These calculated values have been blurred a little, so none is exact

monoclinic HfO2, extra, interstitial Li atom; approximate HSE06 (remark: some electrons of Li_i(-1) may be the host's own); +1/-1 level relative to the VBM: 5.26 eV
silicon, Bi_Si-P_Si pair; approximate HSE06; position of the +1/0 level above the VBM: 0.67 eV
theta-Al2O3, complex of a N atom occupying an O site and the Al vacancy; approximate HSE06 (remark: N_O–v_Al(+2) can rearrange into a lower defect; N_O–v_Al can rearrange into a lower defect); transition level above valence band (+3/+2): 1.56 eV
4H-SiC, B atom occupying a Si site paired with Sc replacing a Si atom; approximate HSE06 (remark: at or just beyond a band edge in HSE06); +1/0 charge-state transition energy above the VBM: 0.15 eV
hafnon (HfSiO4), N on O's site next to Si on Hf's site; approximate HSE06; (0/-1) level measured from the valence band maximum: 2.39 eV
monoclinic ZrO2, nearest-neighbor pair of Y on the Zr site and Mg replacing a Zr atom; approximate HSE06; ε(0/-1) above the valence band maximum: 1.15 eV
orthorhombic Si2N2O, one H atom in an interstitial position as a nearest neighbour of the O monovacancy; approximate HSE06 (remark: the atom fills the vacancy); transition level for +1/-1 relative to the VBM: 3.53 eV
α-quartz SiO2, sulfur atom occupying an oxygen site next to a copper interstitial; approximate HSE06 (remark: the host may rearrange around S_O–Cu_i(-1)); transition level above valence band (+1/-1): 6.17 eV
alpha-GaN, nearest-neighbor pair of Mn on the Ga site and Li at a Ga site; approximate HSE06; 0/-1 thermodynamic level (from VBM): 1.11 eV
cubic Y2O3 in Ia-3, one Ca atom in place of a host Y atom next to a single Hf atom replacing Y; approximate HSE06 (remark: at or just beyond a band edge in HSE06); transition level above valence band (-1/-2): 5.98 eV
crystalline InGaZnO4, with Ga and Zn ordered in rows, hafnium on the indium site next to a V_O vacancy; approximate HSE06; thermodynamic charge transition level (+3/+1) from the valence band: 2.75 eV
rutile SnO2 in P42/mnm, complex of Ta in place of one Sn atom and Zn at a Sn site; approximate HSE06; +1/0 level, VBM-referenced: 0.25 eV
cubic In2O3, N on the O site; approximate HSE06; thermodynamic +4/+3 level above the valence band: 1.46 eV
zinc-blende GaAs in F-43m, Ga-on-As substitution and interstitial Li side by side; approximate HSE06; E(+1/0) − E_VBM: 0.8 eV
tetragonal SrTiO3, vacancy on the Ti site; approximate HSE06 (remark: sensitive to the host's soft mode; the perfect host can distort, which the reference lacks; the host may rearrange around v_Ti(0); v_Ti can rearrange into a lower defect); transition level above valence band (0/-4): 0.97 eV
wurtzite AlN, Zr atom occupying an Al site beside substitutional C on the N sublattice; approximate HSE06 (remark: at or just beyond a band edge in HSE06); ε(-1/-2) referenced to the valence band edge: 5.96 eV